Estimates from a network trained on simulations (not calculations):

ML-r2SCAN with HSE06 band edges gives an O vacancy (V_{O}) in NaScO₂ [R3̄m, #166] (remark: further charges may be stable) a transition level above valence band (+1/0) of 4.12 eV. ML-r2SCAN with HSE06 band edges predicts that N on O's site in (H3O)LiSO4 [Pna21] (remark: further charges may be stable) has a transition level above valence band (+1/0) of 1.85 eV. ML-r2SCAN with HSE06 band edges gives a Dy-on-Cd substitution (Dy_{Cd}) in CdInAlS₄ [I4̄, #82] (remark: further charges may be stable; 4f levels left out) a transition level above valence band (+1/0) of 2.98 eV. ML-HSE06 predicts that O vacancy in C2H7O8P2Yb [P-1] (remark: further charges may be stable) has a transition level above valence band (+1/0) of 2.18 eV. ML-r2SCAN+rVV10 with HSE06 band edges predicts that a Pm-on-Cu substitution (Pm_{Cu}) in SrCaCuI₂O₂ [I4/mmm, #139] (remark: further charges may be stable; 4f levels left out) has a transition level above valence band (+1/0) of 1.64 eV. ML-HSE06 gives a F vacancy (V_{F}) in CaYAlF₇ [P6₃/m, #176] (remark: further charges may be stable) a transition level above valence band (+1/0) of 1.49 eV. ML-r2SCAN+rVV10 with HSE06 band edges gives an Al-on-Be substitution (Al_{Be}) in BeIn₄As₄Se [R3m, #160] (remark: further charges may be stable) a transition level above valence band (+1/0) of 0.74 eV. ML-HSE06 gives V on Zn's site in ZnBeSe2 [I-42d] (remark: further charges may be stable) a transition level above valence band (+1/0) of 1.24 eV.